Estimates, from a fitted model

For each compound: ML-estimated atomic volume [Å³ per atom]; ML-estimated Debye temperature [K]; ML-estimated bulk modulus K [gigapascals]; ML-estimated shear modulus [GPa]; ML-estimated enthalpy of formation ΔH_f [eV atom⁻¹]
V0.04SeCo1.96O3F2 = 12.26 386 78 36.8 -1.6
Na6Ni2C4SO16 = 11.31 463 59 29.9 -1.8
Na4Ge2O5 = 14.05 413 53 28.9 -2.0
Na2ZnO2 = 13.49 415 62 30.7 -1.6
Ca3(BiS3)P = 24.7 272 46.0 26.2 -1.6
ClTiSb = 23.0 255 44.8 26.6 -1.0
Br7GaS = 33.4 123 9.2 5.3 -0.50
Ga4H6Br = 16.27 223 15.0 9.7 -0.16
MgAg2Se2 = 21.3 199 58 19.7 -0.64
C5S5N6 = 16.97 216 9.2 5.7 0.51
AlNi4Pd = 11.98 399 179 72 -0.35
CH6NPdCl3 = 13.06 224 13.7 6.4 -0.50
CuNi5Bi3 = 16.23 226 105 38.1 -0.02
Tl3NiBi2Sb3Se10 = 27.1 165 38.2 16.8 -0.33
Cu0.03Ir0.97O2 = 10.66 423 292 93 -0.8
Sr3TmB3O9 = 12.71 431 82 44.6 -3.3
Rh3Au (No. 221) = 14.50 353 232 98 0.09
Li2ZnH6Ge4N4O3 = 12.30 354 31.9 19.6 -0.73
Mo3C6Na6F11 = 14.10 313 34.0 17.2 -1.8
NaPb0.98W0.02 = 30.0 128 21.0 7.6 -0.23
Co2NiB2 = 8.38 586 247 113 -0.29
AlSn3 = 24.6 206 54 17.5 -0.08
Hg5O13TlV3 = 14.88 218 72 21.0 -1.5
NdGdB2O6 = 11.62 476 146 61 -3.4
Na2Mn3FeO8 = 11.27 470 100 46.4 -2.0
CuP8W (No. 163) = 16.15 483 112 77 -0.22
La2SrGa2O7 = 13.11 471 143 74 -3.1
Gd2SeO6 = 13.14 370 127 50 -2.7
Ba5MgSi4H2O15 = 13.94 381 82 38.8 -3.1
Ag2ZnMgP2O8 = 12.05 394 93 38.1 -2.1
Sc2Ti3Cu6Sn3 = 16.34 339 108 54 -0.41
La2CuC4O12 (No. 14) = 12.30 379 64 28.9 -2.2